Sn(100)/monolayer α-In2Se3 (tetrahedral In down) by ML-r2SCAN+rVV10 with HSE06 band edges (remark: this method failed a lab check) => n-type barrier height 0.28 eV
monolayer α-In2Se3 (octahedral In down) on Ca2N by ML-r2SCAN+rVV10 with HSE06 band edges (remark: this method failed a lab check) => n-type barrier height -0.22 eV
monolayer GaTe on Pd(111) by ML-r2SCAN+rVV10 with HSE06 band edges (remark: this method failed a lab check) => n-type barrier height 0.97 eV
monolayer Sb2Te3 on Sn(100) by ML-r2SCAN+rVV10 with HSE06 band edges (remark: this method failed a lab check) => n-type barrier height -0.14 eV
Cd(0001)/monolayer WS2 by ML-r2SCAN+rVV10 with HSE06 band edges (remark: this method failed a lab check) => n-type barrier height 0.32 eV
CoSi2(111)/monolayer SnO by ML-r2SCAN+rVV10 with HSE06 band edges (remark: this method failed a lab check) => n-type barrier height 1.58 eV
Sn(101)/monolayer GaSe by ML-r2SCAN+rVV10 with HSE06 band edges (remark: this method failed a lab check) => n-type barrier height 0.83 eV